Machine-learning estimates, not calculations

[ML-r²SCAN+rVV10] PdGe(101)/Mg2Sn(111) (remark: this method failed a lab check: work of separation): work of separation = 1.6 J/m²
[ML-r²SCAN+rVV10] Rh2O3(100)/Cr2O3(01-12): work of separation = 3.62 J/m²
[ML-r²SCAN+rVV10] Be(10-10)/TiTc(111): work of separation = 4.78 J/m²
[ML-r²SCAN+rVV10] Ru(0001) on B-ended ReB2(0001) (rhenium diboride structure) (remark: this method has passed no lab check, and failed one on pairs that react): work of separation = 3.98 J/m²
[ML-r²SCAN+rVV10] AgScSe2(10-12)/SrGa4O7(100): work of separation = 1.26 J/m²
[ML-r²SCAN+rVV10] Cr(110) on V-ended V2AlC(0001) (211 MAX structure) (remark: this method has passed no lab check, and failed one on pairs that react): work of separation = 5.16 J/m²
[ML-r²SCAN+rVV10] P4/mmm FePt(100) on P21/c Ca3WO6(010) (remark: this method failed a lab check: work of separation): work of separation = 1.65 J/m²
[ML-r²SCAN+rVV10] Fm-3m Ni(111) on C2/m TiO(201): work of separation = 3.26 J/m²
[ML-r²SCAN+rVV10] AgMg(110) on Sc2O3(110) (bixbyite structure) (remark: this method failed a lab check: a work of adhesion's change between two substrates): work of separation = 1.35 J/m²
[ML-r²SCAN+rVV10] R-3c LaCuO3(01-12) on I41/a SrMoO4(001) (remark: this method failed a lab check: work of separation): work of separation = 1.09 J/m²
[ML-r²SCAN+rVV10] TaTe4(100)/Na(110): work of separation = 1.05 J/m²
[ML-r²SCAN+rVV10] LuPd(100)/MnSb(10-10): work of separation = 2.45 J/m²
[ML-r²SCAN+rVV10] Ni(001) on NaTaO3(001) (orthorhombic perovskite structure) (remark: this method failed a lab check: a work of adhesion's change between two substrates): work of separation = 1.37 J/m²
[ML-r²SCAN+rVV10] Fm-3m Cu(111) on I41/amd HfSiO4(101) (remark: this method failed a lab check: work of separation): work of separation = 1.09 J/m²
[ML-r²SCAN+rVV10] Zn(0001)/RbHoSe2(10-11) (remark: this method failed a lab check: work of separation): work of separation = 0.45 J/m²
[ML-r²SCAN+rVV10] P21212 Pd7Se4(110) on P-3m1 Ta2C(0001): work of separation = 3.99 J/m²